Estimates for ideal, clean interfaces

[ML-predicted r²SCAN+rVV10] cubic ZrC(100) deposited on face-centered cubic Pd(100): separation work = 3.19 J/m2
[ML-predicted r²SCAN+rVV10] fcc Cu(110) deposited on cubic Bi4Si3O12(110) (remark: this method failed a lab check: work of separation): separation work = 1.07 J/m2
[ML-predicted r²SCAN+rVV10] Fm-3m Co2FeGa(111) on P63/mmc Tl(10-11): separation work = 2.3 J/m2
[ML-predicted r²SCAN+rVV10] tetragonal BaWO4(101) deposited on trigonal Ge2Sb2Te5(0001): separation work = 0.27 J/m2
[ML-predicted r²SCAN+rVV10] layered hexagonal MgMoN2(0001) deposited on tetragonal SnO2(100): separation work = 2.4 J/m2
[ML-predicted r²SCAN+rVV10] P-3m1 Co2AlSi2(01-11) on R-3m Bi2Se3(0001) (remark: this method failed a lab check: work of separation): separation work = 0.67 J/m2
[ML-predicted r²SCAN+rVV10] orthorhombic Sr2Sn(001) deposited on tetragonal BaWO4(001): separation work = 0.69 J/m2
[ML-predicted r²SCAN+rVV10] Pm-3n Mo3Si(100) on I41/a ZrGeO4(001) (remark: this method failed a lab check: work of separation): separation work = 1.56 J/m2
[ML-predicted r²SCAN+rVV10] Pm-3m Ni3Ge(100) on Im-3m V(110): separation work = 6.18 J/m2
[ML-predicted r²SCAN+rVV10] cubic TaN(100) deposited on cubic CsH(100) (remark: this method failed a lab check: work of separation): separation work = 1.08 J/m2
[ML-predicted r²SCAN+rVV10] Pm-3m NiAl(110) on P6/mmm LaGa2(10-11): separation work = 2.2 J/m2
[ML-predicted r²SCAN+rVV10] orthorhombic RuAs2(010) deposited on rhombohedral Ga2O3(01-12): separation work = 0.95 J/m2
[ML-predicted r²SCAN+rVV10] Ti(0001) in contact with MoSi-terminated A15-structured Mo3Si(001) (remark: this method has passed no lab check, and failed one on pairs that react): ideal work of separation (W_sep) = 4.75 J/m2
[ML-predicted r²SCAN+rVV10] Nb(110) on Mo2N(101) (anti-anatase structure) (remark: this method has passed no lab check, and failed one on pairs that react): ideal work of separation (W_sep) = 4.69 J/m2
[ML-predicted r²SCAN+rVV10] Imm2 Cu2GeTe3(010) on P63/mmc CuAlO2(10-10) (remark: this method failed a lab check: work of separation): separation work = 0.37 J/m2
[ML-predicted r²SCAN+rVV10] Im-3m Ta(110) on Pmmn RuB2(001): separation work = 4.64 J/m2
[ML-predicted r²SCAN+rVV10] tetragonal ZrSiS(001) deposited on cubic Cs2SnCl6(100) (remark: this method failed a lab check: work of separation): separation work = 0.21 J/m2
[ML-predicted r²SCAN+rVV10] 3C-Ag(111) deposited on orthorhombic FeAl3Si2(001): separation work = 2.27 J/m2
[ML-predicted r²SCAN+rVV10] delafossite PtCoO2(11-20) deposited on cubic ZrRh3(110): separation work = 3.2 J/m2
[ML-predicted r²SCAN+rVV10] C2/c YNbO4(22-1) on F-43m AlP(111)B: separation work = 1.34 J/m2
[ML-predicted r²SCAN+rVV10] body-centered cubic W(110) deposited on orthorhombic Pb3O4(110) (remark: this method failed a lab check: work of separation): separation work = 2.4 J/m2
[ML-predicted r²SCAN+rVV10] Cmc21 Rb2S3(110) on P-3m1 ZrSe2(0001): separation work = 0.3 J/m2
[ML-predicted r²SCAN+rVV10] tetragonal TiAl3(112) deposited on face-centered cubic Th(111): separation work = 2.56 J/m2
[ML-predicted r²SCAN+rVV10] hexagonal La10Si8O3(10-10) deposited on α-Tl(10-10): separation work = 1.32 J/m2